solid solution of technetium in ruthenium at a temperature of 800 K / ML-r2SCAN / free energy change per solute atom on segregation from the bulk to grain boundaries: -0.1 eV
SrNdIn2AgHg3 (Pmc21) / ML-r2SCAN+rVV10 (remark: 4f levels left out) / estimated band-gap energy: 0.0 eV
manganese nickel phosphide (Mn3NiP4) (F-43m) / ML-r2SCAN / Drude plasma energy ħΩ_p: 2.8 eV
sodium yttrium molybdenum oxide (NaYMo2O8) (I-4), point defect Co(Mo) / ML-r2SCAN+rVV10 with HSE06 band edges (remark: further charges may be stable) / (+/0) donor level above the valence band: 1.2 eV
BaSi6 contact to Si (111), with Hf segregation / ML-r2SCAN with HSE06 band edges (remark: this method failed a lab check) / electron Schottky barrier: 0.3 eV
O6P2Pb (C2/c) / ML-r2SCANh / formation energy per atom: -2.2 eV/atom
Ru(0001) on La2SiO5(−101) (X1 oxyorthosilicate structure) / ML-r2SCAN+rVV10 with HSE06 band edges / electron Schottky barrier: 2.8 eV
a-SiAlOxNy (Si:Al = 60:40, O:N = 54:46) / ML-r2SCAN (remark: a learned potential made the glass) / static relative permittivity: 8
W-Ni compound WNi2 (C2/m), (001) surface / ML-r2SCAN / E_surf: 2.7 J/m^2
W contact to Ge (110) / ML-r2SCAN with HSE06 band edges (remark: this method failed a lab check) / electron Schottky barrier: 0.5 eV
CoHMnNiO6 (Pmn21), at 300 kelvin / ML-r2SCAN / phonon thermal conductivity of the isotopically pure crystal: 23 W m-1 K-1
Hf-Co-Ga compound Hf3CoGa8 (Pm) / ML-r2SCAN / formation energy per atom: -0.4 eV/atom
ScPd3 contact to ZnO (000-1) / ML-r2SCAN with HSE06 band edges (remark: this method failed a lab check) / electron Schottky barrier: 0.1 eV
palladium oxide (PdO2) (Pa-3) / ML-r2SCAN / mean linear CTE at 300 K: 6 10⁻⁶/K
yttrium cobalt oxide (Y2CoO4) (P42/ncm), (100) surface / ML-r2SCAN / E_surf: 1.1 J/m^2
Sr2CaAl2P4 (C2/m) / ML-r2SCAN / clamped-ion dielectric permittivity ε(∞): 7.9
As4O8Si (F-43m) / ML-r2SCAN+rVV10 / effective mass of holes: 2.6 m_e
β-AlIn0.25Ga0.75O3/β-Al1.25In0.25Ga0.5O3 heterojunction (substrate: β-Al0.75In0.5Ga0.75O3(−201)) / an ML model of a dielectric-dependent hybrid+SOC (remark: this method failed a lab check) / valence band discontinuity ΔE_v (positive if higher in β-AlIn0.25Ga0.75O3): 0.1 eV
Cu2SiS3 (P42/mnm) / ML-r2SCAN / clamped-ion permittivity ε_∞ computed with the r2SCAN functional: 7.4
thallium magnesium neptunium sulfide (Tl2MgNpS4) (P2/m) / ML-r2SCAN+rVV10 / conduction-band effective mass: 4 m_e
P63/mmc TiSe (10-10) on a P-6c2 BaTiSi3O9 (0001) substrate / ML-r2SCAN+rVV10 (remark: this method failed a lab check) / work of separation (WoS): 1.4 J/m^2
NiSbSe (Pbca) / ML-r2SCAN+rVV10 / shear modulus of elasticity: 53 GPa
Pd contact to ZnO (0001) / ML-r2SCAN / interfacial energy σ: 1.3 J/m^2
rubidium indium sulfide (Rb3InS3) (C2/m) / ML-HSE06 / estimated band-gap energy: 3.3 eV